Machine-learned estimates follow: all values approximate what the named method would give, and none is a calculation or measurement. Some random noise has been added.

For La on Si's site next to Y on Si's site in diamond cubic Si (Fd-3m), the ML-HSE06 binding energy (energy released on pairing) for neutral defects is 2.6 eV.
With ML-HSE06, the binding energy (positive if they attract) (between neutral defects) for the N-S pair (N$_{Si}$–S$_{i}$) in diamond cubic elemental silicon (#227) is 2.7 eV.
Going by ML-HSE06, the capture energy (drop in energy on adding one neutral interstitial to the neutral cluster) for the H_i defect added to a vacancy with three S on neighbouring lattice sites in diamond-cubic Ge (Fd-3m) should be 2.2 eV.
For the work of separation after relaxation for an interface holding 4.5 H atoms per square nanometre between Bi(0001) and Sc-terminated ScB2(0001) (remark: this method has passed no lab check, and failed one on pairs that react), the ML-r²SCAN+rVV10 value is 0.94 J/m^2.
For fluorine replacing phosphorus paired with cobalt at an interstitial site in zinc-blende InP, the ML-HSE06 binding energy E_b for neutral defects (> 0 is attractive) is 1.6 eV.
Here the Eb for neutral pair from neutral constituents (positive if bound) for a Ga_Al-Au_La pair in rhombohedral lanthanum aluminate (No. 167) is given by ML-HSE06 as about 0.3 eV.
Note on the dopant-decorated vacancy AsCV in elemental silicon (Si): total binding energy (neutral cluster relative to all its separate neutral parts, positive if bound) with ML-HSE06 is about 2.4 eV.
The work of separation (relaxed separated slabs minus the joined interface, per unit area, with the impurity on its preferred side) that ML-r2SCAN assigns to the In(101)/MgF2(110) interface after the addition of Cl at 2.0 atoms per nm² (remark: not checked against measurements) is 0.23 J/m^2.
